Surrogate-model predictions (not simulated directly).

crystal, method, remark, effective work function [eV]
crystalline Cr₃AlC₄/Al₂O₃, ML-r²SCAN, a learned potential made the glass; this method failed a lab check, 3.92
"crystalline Pd₃Mo/ZrO₂, interfacial oxygen 7 nm⁻²", ML-r²SCAN, a learned potential made the glass; this method failed a lab check, 5.45
"MgTa/HfO₂, interfacial oxygen 2 nm⁻²", ML-r²SCAN, a learned potential made the glass; this method failed a lab check, 3.39
LuZr on amorphous ZrO2 with 2 O/nm² between them, ML-r²SCAN, a learned potential made the glass; this method failed a lab check, 3.52
PtSb/Al₂O₃, ML-r²SCAN, a learned potential made the glass; this method failed a lab check, 4.71
La₃Mo/Al₂O₃, ML-r²SCAN, a learned potential made the glass; this method failed a lab check, 3.38
crystalline Nb₃WC₄/ZrO₂, ML-r²SCAN, a learned potential made the glass; this method failed a lab check, 4.05
V₃Au/SiO₂, ML-r²SCAN, a learned potential made the glass; this method failed a lab check, 4.20